Surrogate-model predictions

With ML-HSE06, we obtain for a vacancy of N next to interstitial Na in wurtzite GaN (P63mc) (remark: shallow levels aren't counted) an E_CBM - E(1+/2+) of 0.8 eV.